Provenance: each value below was estimated by a machine-learned model emulating the named method, and none was calculated or measured. Some random noise has been added.

The short answer is that the ML-estimated HSE06 pair binding strength (energy by which the neutral pair lies below its separate neutral constituents) for the 1NN complex of Ta occupying one Si site with substitutional Al on the Ge site in SiGe, ordered as zinc blende (the real alloy is random) is 0.86 eV.
The ML-estimated HSE06 prediction for the pair binding energy (neutral charge states, negative if unbound) of the Ta interstitial with Pt on the Sn sublattice as its nearest neighbour in SnO is about 1.92 eV.
The ML-estimated r2SCAN data give the dopant segregation energy (best interface site relative to the semiconductor interior, negative if the interface is preferred) for the PdGe/Si(111) heterointerface hosting Se at a site normally held by Si (remark: an idealized interface) as -2.1 eV.
The predicted defect-pair binding energy (all species neutral, positive for attraction) for As occupying one Zn site adjacent to a single Sc atom replacing Zn in zinc-blende ZnTe, using ML-estimated HSE06, is 0.7 eV.
Density functional theory with ML-estimated r2SCAN puts the work of separation (relaxed, with the impurity staying on whichever surface gives the lower energy) for the TiN(001)-on-pseudobrookite-type Ta3N5(110) interface carrying 6.2e14 atoms/cm² of O (remark: not checked against measurements) at about 0.9 J/m².
ML-estimated HSE06 attachment energy (one extra neutral interstitial joining a neutral cluster, positive if bound) for one Cr atom in an interstitial position held at a vacant site bordered by four Sb in substitutional positions in germanium: about 1.5 eV.
ML-estimated HSE06 | Zr on the Sn sublattice and a single B interstitial in adjacent positions in the SnO (P4/nmm) lattice | binding energy (energy released when two neutral defects form a neutral pair) | -0.7 eV
What does ML-estimated HSE06 give for the neutral-state binding energy of the nearest-neighbour pair of one C atom in place of a host Ge atom and the Sb-on-Ge substitution in Ge (Fd-3m)? 0.37 eV.
We report the ML-estimated r2SCAN interfacial dopant segregation energy for the LaPt2/Ge(111) heterointerface hosting an extra W atom between lattice sites (remark: an idealized interface) as -2.8 eV.
For the nearest-neighbour configuration of Bi substituting for O and substitutional Cu on the Zr site in ZrO2, the ML-estimated HSE06 binding energy (cost of moving the two defects far apart, all species neutral) is about 5.4 eV.
For the neutral-pair binding energy (positive when the pair is more stable than its separate neutral parts) of Au at a site normally held by Sc and N on the O sublattice in adjacent positions in the Sc2O3 (Ia-3) lattice, ML-estimated HSE06 yields about 0.81 eV.
The ML-estimated HSE06 value of the binding energy (neutral pair relative to its separate neutral parts, positive if bound) for a defect pair in litharge-type SnO with the Cu_Sn substitutional defect next to substitutional Fe on the Sn site is about 0.3 eV.
For Ta at a site normally held by Ce and an extra vanadium atom between lattice sites in adjacent positions in the CeO2 lattice, the pairing energy (isolated neutral defects minus neutral pair, positive if bound) expected from ML-estimated HSE06 is about 1.6 eV.
If ML-estimated r2SCAN is used for one Se atom in place of a host Ge atom placed at the Bi-on-Ge(111) interface (remark: an idealized interface), the resulting best-site segregation energy is -1.6 eV.
